Estimates for ideal, clean interfaces

{"formula": "tantalum nitride (10-11) (P-62m)/rhombohedral KYS2(10-14) interface", "xc": "estimated r²SCAN+rVV10", "remark": "this method failed a lab check: work of separation", "W_sep [J/m²]": 1.03}
{"formula": "fcc copper(100)/orthorhombic Nb2B3(111) interface", "xc": "estimated r²SCAN+rVV10", "W_sep [J/m²]": 3.31}